Crystal  Space group  Case  Functional  Remark  ΔHf (EF = E_VBM + Eg/2) [eV]
Ba2DyTaO6  I4/m  Ta on Ba's site, in the growth that favours it most  ML-r²SCAN with HSE06 band edges  further charges may be stable  -0.2
Zn2P2O7  C2/m  Li interstitial defect (Li_i), at the allowed chemical potentials that minimize its formation energy  ML-r²SCAN with HSE06 band edges  further charges may be stable  0.9
SrCa4O5  C2/m  La on Ca's site, in the growth that favours it most  ML-r²SCAN with HSE06 band edges  further charges may be stable  -1.1
As2Te3  C2/m  O on As's site, in the growth that favours it most  ML-r²SCAN+rVV10 with HSE06 band edges  further charges may be stable  1.2